Neural-network predictions for known or invented materials

A N substitutional on O (NO) in CsSmC<sub>2</sub>O<sub>6</sub> (C2/c, No. 15) was studied in ML-r²SCAN with HSE06 band edges (remark: further charges may be stable; 4f levels left out), where its E(0/-) - E<sub>VBM</sub> equals 2.76 eV.

S on Cl's site in NbSeCl3 (P2/c) was studied in ML-r²SCAN+rVV10 with HSE06 band edges (remark: further charges may be stable), where its E(0/-) - E<sub>VBM</sub> equals 0.90 eV.

A C substitutional on N (CN) in Be<sub>7</sub>SiN<sub>6</sub> (C222, No. 21) was studied in ML-r²SCAN with HSE06 band edges (remark: further charges may be stable), where its E(0/-) - E<sub>VBM</sub> equals 1.37 eV.

Within ML-HSE06, a vacant Hf site (VHf) in Hf<sub>3</sub>Si<sub>2</sub>GeO<sub>12</sub> (P-1, No. 2) (remark: further charges may be stable) is found to have an E(0/-) - E<sub>VBM</sub> of 1.62 eV.

Within ML-r²SCAN+rVV10 with HSE06 band edges, a Br substitutional on Te (BrTe) in CsMg<sub>2</sub>GaTe<sub>5</sub>W<sub>2</sub>Se<sub>2</sub> (P-1, No. 2) (remark: further charges may be stable) is found to have an E(0/-) - E<sub>VBM</sub> of 1.31 eV.

A native Ca interstitial (Ca<sub>i</sub>) in calcium rhenium fluoride CaReF<sub>6</sub> (R-3, No. 148) was studied in ML-HSE06 (remark: further charges may be stable), where its E(0/-) - E<sub>VBM</sub> equals 4.05 eV.

A N substitutional on Te (NTe) in Zn<sub>3</sub>TeSe<sub>2</sub> (Cc, No. 9) was studied in ML-r²SCAN+rVV10 with HSE06 band edges (remark: further charges may be stable), where its E(0/-) - E<sub>VBM</sub> equals 0.04 eV.

Within ML-r²SCAN with HSE06 band edges, a vacant Sr site (VSr) in strontium bismuth telluride Sr<sub>4</sub>Bi<sub>2</sub>Te (I-42d, No. 122) (remark: further charges may be stable) is found to have an E(0/-) - E<sub>VBM</sub> of 0.05 eV.

A S substitutional on F (SF) in trigonal potassium fluorogermanate was studied in ML-r²SCAN with HSE06 band edges (remark: further charges may be stable), where its E(0/-) - E<sub>VBM</sub> equals 5.58 eV.

Within ML-DD-RSH-CAM, a native Ca interstitial (Ca<sub>i</sub>) in HfGaLaCaO<sub>6</sub> (Pc, No. 7) (remark: further charges may be stable) is found to have an E(0/-) - E<sub>VBM</sub> of 6.16 eV.

Within ML-HSE06, a F substitutional on O (FO) in NbNa<sub>2</sub>CsCO<sub>6</sub> (I-42m, No. 121) (remark: further charges may be stable) is found to have an E(0/-) - E<sub>VBM</sub> of 4.87 eV.

An In substitutional on Sn (InSn) in titanium tin oxide TiSnO<sub>3</sub> (P2<sub>1</sub>/m, No. 11) was studied in ML-r²SCAN+rVV10 with HSE06 band edges (remark: further charges may be stable), where its E(0/-) - E<sub>VBM</sub> equals 1.29 eV.